Calculated results with some random noise added

* monoclinic HfO2 (space group P21/c), Sr on Hf's site next to interstitial H: approximate hybrid DFT (HSE06) (remark: the host may rearrange around Sr_Hf–H_i(+1)) transition level above valence band (+1/-1) 0.58 eV
* 4H-CSi (space group P63mc, No. 186), (B_C + O_i) complex: approximate hybrid DFT (HSE06) transition level above valence band (+1/-1) 1.53 eV
* w-AlN, (O_N + V_Al) complex: approximate hybrid DFT (HSE06) transition level above valence band (+1/0) 1.42 eV
* monoclinic ordered Hf0.5Zr0.5O2 (space group Pc, No. 7), (W_Hf + V_O) complex, ordered alloy phase: approximate hybrid DFT (HSE06) transition level below conduction band (+4/+3) 3.15 eV